cubic V3Si(100)/orthorhombic WP2(021) junction by ML-r2SCAN+rVV10 (remark: this method failed a lab check) => interface separation energy 3.93 J m-2
I4/m Nb5Se4(110) on P6/mmm YSi2(11-20) by ML-r2SCAN+rVV10 (remark: this method failed a lab check) => interface separation energy 1.03 J m-2
P63/mmc Hf3Al3C5(0001) on Cmc21 MoP2(111), fit 2 by ML-r2SCAN+rVV10 (remark: this method failed a lab check) => interface separation energy 2.85 J m-2
monoclinic TaSb2(001)/cubic Cu(100) junction, fit 2 by ML-r2SCAN+rVV10 (remark: this method failed a lab check) => interface separation energy 2.86 J m-2